| Compound | Symmetry | Method | ΔE_f [eV/atom] |
|---|---|---|---|
| monoclinic RbCsZnSe2 | Cm | ML-r2SCAN | -1.19 |